Machine-learning estimates, not calculations

{"compound": "hexagonal AlN(0001)A/orthorhombic LiC(101)", "method": "ML-estimated r²SCAN+rVV10", "interfacial work of separation [J m-2]": 1.31}
{"compound": "P63mc CdBr2(0001) on R-3m NaYS2(0001)", "method": "ML-estimated r²SCAN+rVV10", "interfacial work of separation [J m-2]": 0.31}
{"compound": "fcc Pd(100)/orthorhombic ScGe₂(021)", "method": "ML-estimated r²SCAN+rVV10", "interfacial work of separation [J m-2]": 3.76}
{"compound": "SiO₂(101) [P4₁2₁2]/orthorhombic TlAgTe(001)", "method": "ML-estimated r²SCAN+rVV10", "interfacial work of separation [J m-2]": 1.6}
{"compound": "orthorhombic Nb₃B₄(001)/fluorite-type RaF₂(111)", "method": "ML-estimated r²SCAN+rVV10", "remark": "this method failed a lab check: work of separation", "interfacial work of separation [J m-2]": 0.81}
{"compound": "Pmmn Cu3Al(100) on R-3c Ni3C(10-14)", "method": "ML-estimated r²SCAN+rVV10", "interfacial work of separation [J m-2]": 3.64}
{"compound": "WC-type ZrTe(101̄1)/orthorhombic CaAg(001)", "method": "ML-estimated r²SCAN+rVV10", "interfacial work of separation [J m-2]": 1.51}
{"compound": "cubic Ir(111)/orthorhombic Cu₃Ge(100)", "method": "ML-estimated r²SCAN+rVV10", "interfacial work of separation [J m-2]": 4.17}
{"compound": "Os(0001) deposited on V₂C(111)", "method": "ML-estimated r²SCAN+rVV10", "remark": "this method has passed no lab check, and failed one on pairs that react", "interfacial work of separation [J m-2]": 4.76}
{"compound": "Pm-3m LuPd(111) on R-3c Al2O3(0001)", "method": "ML-estimated r²SCAN+rVV10", "remark": "this method failed a lab check: work of separation", "interfacial work of separation [J m-2]": 3.29}
{"compound": "tetragonal Zr₂Ni(101)/orthorhombic Pd₃Te₂(110)", "method": "ML-estimated r²SCAN+rVV10", "interfacial work of separation [J m-2]": 3.84}
{"compound": "C2/c YNbO4(010) on Cmc21 Zn2PN3(100)", "method": "ML-estimated r²SCAN+rVV10", "interfacial work of separation [J m-2]": 1.51}
{"compound": "cubic ErSb(100)/half-Heusler ZrCoBi(110)", "method": "ML-estimated r²SCAN+rVV10", "remark": "this method failed a lab check: work of separation", "interfacial work of separation [J m-2]": 1.69}
{"compound": "bcc Nb(100)/trirutile Bi₂MgO₆(110)", "method": "ML-estimated r²SCAN+rVV10", "remark": "this method failed a lab check: work of separation", "interfacial work of separation [J m-2]": 8.16}
{"compound": "6H SiC(0001)B/zircon-type CaCrO₄(110)", "method": "ML-estimated r²SCAN+rVV10", "interfacial work of separation [J m-2]": 1.68}
{"compound": "tetragonal FePd(001)/hexagonal Mg(0001)", "method": "ML-estimated r²SCAN+rVV10", "interfacial work of separation [J m-2]": 2.98}